These notes report only estimates from a machine-learned model of what the named methods would give, not calculations or measurements. Some random noise has been added.

For Se at a site normally held by Si next to a substitutional La atom in Si, we find the ML-predicted HSE06 defect binding energy (pair and separate parts all uncharged, positive means bound) to be 2.2 eV.
Question: For the V_Cd defect and a single O interstitial side by side in CdTe (F-43m), what is the defect binding energy (pair and separate parts all uncharged, positive means bound) in ML-predicted HSE06? Answer: 0.3 eV.
Here the interfacial dopant segregation energy for the CaGe2/Si(111) interface with one Ti atom in an interstitial position (remark: an idealized interface) is given by ML-predicted r2SCAN as about -0.3 eV.
The short answer is that the ML-predicted HSE06 pair binding energy (energy of the isolated neutral defects minus that of the neutral pair) for a pair of adjacent defects in SiGe, ordered as zinc blende (the real alloy is random) comprising F on the Ge sublattice and an interstitial Zr atom is 2.75 eV.
Modelling the Ga2AlV complex in germanium with ML-predicted HSE06, one finds that the total complex binding energy (summed formation energies of the neutral constituents minus that of the neutral cluster) is 1.6 eV.
The ML-predicted HSE06 number for the complex binding energy (sum of the two neutral formation energies minus that of the neutral pair) of a pair of adjacent defects in CaF2 comprising the Zn interstitial and the F vacancy is 1.0 eV.
